VMo5Ge2 [P-4m2]; ML-r²SCAN; E_coh 5.30 eV/atom
C13H12N2O4S2 [P-1, #2]; ML-r2SCAN+rVV10; max. phonon frequency 3286 cm^-1